CaGeAsP (Cc, monoclinic), vacancy on the As sublattice | ML-r2SCAN with HSE06 band edges (remark: further charges may be stable) | (0/−) charge transition level above the VBM 0.57 eV